## SbSe2 (C2/m, No. 12), Cl at the Se position (Cl_Se), optimal growth conditions for forming the defect
ML-r2SCAN+rVV10 with HSE06 band edges results
remark: further charges may be stable
formation energy for E_F in the middle of the band gap: 0.47 eV

## KReO4 (P2_1/c, No. 14), Re self-interstitial (Re_i), optimal growth conditions for forming the defect
ML-r2SCAN with HSE06 band edges results
remark: further charges may be stable
formation energy for E_F in the middle of the band gap: 3.67 eV